Surrogate-model predictions

crystal, method, remark, work of separation [J/m²]
hexagonal ZnO(0001)B/rhombohedral Ge4As2Te7(0001) interface, ML-estimated r2SCAN+rVV10, -, 0.65
Cu3Au(111) on MgGa2O4(001) (spinel structure), ML-estimated r2SCAN+rVV10, this method failed a lab check: a work of adhesion's change between two substrates, 0.82